Estimates, from a fitted model

ML-estimated enthalpy of formation ΔH_f [eV/atom]:
Y₂C₈PdO₁₁N₂ is -1.4
TbPt₀.₈₅N₀.₁₅In is -1.0
Sc2Ni is -0.38
Bi₆Pb₂ is -0.03
Ca₂C is -0.19
TbBrO is -3.3
Rb3FeF6 (I4/mmm) is -2.9
LiGaH₂CO₅ is -1.7
Gd2InGeSeBr3 is -1.5
Zn₃B₂N₄ is -0.56
Pd3Ge is -0.49
Sr₃GeS₂O₅ is -2.4
S5Ge7 is -0.27
TmInO3 is -3.0
ZnCd is -0.02
EuScSeS2 is -2.1